Values estimated by a neural network for real and hypothetical materials:

crystal; functional; interface energy [J/m²]
YAu on AlAs(001); ML-DFT-r2SCAN; -0.16
LaRh2/AlGaN2(000-1) Schottky junction; ML-DFT-r2SCAN; 1.26
TaPd3 on Si(001), with segregated P; ML-DFT-r2SCAN; 0.17
Pd3Pb/Si(111) Schottky junction, with interfacial N; ML-DFT-r2SCAN; -0.69
ZrW2/β-Ga2O3(100) Schottky junction; ML-DFT-r2SCAN; -2.34
MgAu/β-Ga2O3(100) Schottky junction; ML-DFT-r2SCAN; -2.25
LaIr5/GaP(100) Schottky junction; ML-DFT-r2SCAN; -0.59
NbRh3 on Ga2AsSb(110); ML-DFT-r2SCAN; 0.50
Eu/InGaAs2(110) Schottky junction; ML-DFT-r2SCAN; -3.27
LaPt2 on InP(001); ML-DFT-r2SCAN; -0.01
NbO/Si(100) Schottky junction, with interfacial Er; ML-DFT-r2SCAN; -0.57
CrP2/ZnO(10-10) Schottky junction; ML-DFT-r2SCAN; 1.44
Ru2Si/Ge(110) Schottky junction; ML-DFT-r2SCAN; 0.65
WNi4/4H-SiC(0001) Schottky junction; ML-DFT-r2SCAN; 1.29
PtSn4 on Cd2SeTe(110); ML-DFT-r2SCAN; 0.54
IrSn/diamond(100) Schottky junction; ML-DFT-r2SCAN; 4.23
ScPt3 on AlN(10-10); ML-DFT-r2SCAN; 1.88
La3Sn7 on GaSb(001); ML-DFT-r2SCAN; -0.07
YCu2/AlN(0001) Schottky junction; ML-DFT-r2SCAN; 1.34
Zr3Si2 on SiGe(001); ML-DFT-r2SCAN; 0.78
TaRh3/ZnS(001) Schottky junction; ML-DFT-r2SCAN; 1.15
NbB on β-Ga2O3(010); ML-DFT-r2SCAN; 1.81
HfGe2 on CdSe(0001); ML-DFT-r2SCAN; -0.51
MnSi on CdZnTe2(001); ML-DFT-r2SCAN; 2.11
IrSn2/Si(100) Schottky junction, with interfacial As; ML-DFT-r2SCAN; 0.68
Pt3Si/AlAs(110) Schottky junction; ML-DFT-r2SCAN; 0.13
ScRh3/AlP(001) Schottky junction; ML-DFT-r2SCAN; -0.16
Ni2P/AlGaN2(10-10) Schottky junction; ML-DFT-r2SCAN; 1.55
Nb3Ga on ZnO(0001); ML-DFT-r2SCAN; -1.49
CuAl2/CdS(0001) Schottky junction; ML-DFT-r2SCAN; 0.03
Be/diamond(111) Schottky junction; ML-DFT-r2SCAN; 3.11
PtBi/AlGaN2(10-10) Schottky junction; ML-DFT-r2SCAN; 1.87